Formula; Space group; Case; Functional; Result
ordered Mg0.5Cd0.5S; R32; -; ML-r2SCAN+rVV10; predicted direct band gap 2.5 eV
Zr4GeZn5; P4/mmm; -; ML-r2SCAN meta-GGA; width of the energy range where the principal components of Re ε differ in sign 0.00 eV
Ba3Te8PbI4; P-3m1; -; ML-r2SCAN+rVV10; predicted lowest direct bandgap including spin-orbit interaction 0.9 eV
MgInSn4; C2/m; -; ML-r2SCAN meta-GGA; cohesive energy including spin-orbit coupling 2.6 eV per atom
Ti3ScGe2; Pmm2; -; ML-r2SCAN meta-GGA; cohesive energy (E_coh) 5.0 eV per atom
LaYPb2; Pmc2_1; -; ML-r2SCAN meta-GGA; imaginary dielectric function ε2 (interband only) at 1.25 eV 19
ordered Tl3InTe1.5S4.5; I2_13; T = 300 K; ML-r2SCAN+rVV10; median mean free path (MFP) of heat-conducting phonons 6 nm
Zr4Al3Zn3Ga8; C2/m; -; ML-r2SCAN meta-GGA; imaginary part of the dielectric function at 633 nm 26
LuSn3Ge2BIr4; P6/mmm; -; ML-r2SCAN meta-GGA; ρ × λ (best axis) 16 ×10⁻¹⁶ Ω m²
MgTiGeN3; Immm; -; ML-r2SCAN meta-GGA; average sound velocity 6.0 km s⁻¹
copper diphosphide; I4_1/amd; -; ML-r2SCAN meta-GGA; intensity reflection coefficient at 650 nm 38 %
CuZn3AlS5; P1; -; ML-r2SCAN+rVV10; elastic tensor component C33 144 GPa
AcCr2Al4; P6_3/mmc; -; ML-r2SCAN meta-GGA; elastic tensor component C13 35 GPa
CoTiO4; I4_1md; -; ML-r2SCAN+U; volume per atom 9.4 Å3/atom
SmPd2Bi; Pnma; -; ML-r2SCAN meta-GGA; mean imaginary part of the interband dielectric function from 800 to 2500 nm 28
Ca2S2VO8; C2/c; -; ML-r2SCAN+U; K/μ 2.4
Ba2La2Ga4CuPd3; P-3m1; -; ML-r2SCAN meta-GGA; max. plasma freq. 4.1 eV
SrCa2Fe5GePt6; P-3m1; -; ML-r2SCAN meta-GGA; max. plasma freq. 3.8 eV
Bi2Sb2As4Os3S12; R3; -; ML-r2SCAN+rVV10; formation enthalpy with spin-orbit coupling -0.3 eV per atom
Pd8Ca2As; Pmma; -; ML-r2SCAN meta-GGA; volume-specific absorption cross-section σ_abs/V of a small sphere in H₂O (400–700 nm) 19 μm²/μm³
Sr2PdZn5; Cmcm; -; ML-r2SCAN meta-GGA; imaginary dielectric function ε2 (interband only) at 0.5 eV 105
Gd5Sb2O12; C2; at 300 K; ML-r2SCAN+U; median τph (heat carriers) 21 ps
Si7H5ONS; P2_1; -; ML-r2SCAN+rVV10 shifted to the HSE06 gap; predicted excess of the optical onset over the energy gap 0.15 eV
Pd5Pt6Sb; Immm; -; ML-r2SCAN meta-GGA; shear-wave speed cs 1.6 km s⁻¹
Ca3Zn6Ge4SeO20; C2/m; -; ML-r2SCAN shifted to the HSE06 gap; birefringence at 589 nm 0.03
Sc13Al4In3Ni2; P1; -; ML-r2SCAN meta-GGA; VLT (10 nm film) 28 %
C12H8I2MnN4; Pnnm; -; ML-r2SCAN+rVV10 shifted to the HSE06 gap; birefringence at 589 nm 0.3
Ba2Pt2In3; C2/m; -; ML-r2SCAN meta-GGA; ρ × λ (best axis) 18 ×10⁻¹⁶ Ω m²
Sr2Pd3Bi; R-3m; -; ML-r2SCAN meta-GGA; ρ × λ (best axis) 13 ×10⁻¹⁶ Ω m²
Rb5La3PuSe8S; P1; -; ML-r2SCAN+rVV10; ΔE to next VB (same spin) 0.04 eV
Ni5RuTe12; C2/m; -; ML-r2SCAN+rVV10; D_calc 7.6 g cm⁻³
Mg2(O2)F4; Cm; -; ML-r2SCAN+rVV10 shifted to the HSE06 gap; photovoltaic efficiency limit of a 0.5 μm film from direct optical transitions 0 %